ML-r²SCAN gives CaPb deposited on a-SiO2 (remark: a learned potential made the glass; this method failed a lab check) an effective workfunction Φ_eff of 3.11 eV.

ML-r²SCAN gives crystalline CuRh deposited on a-Al2O3 (remark: a learned potential made the glass; this method failed a lab check) an effective workfunction Φ_eff of 5.01 eV.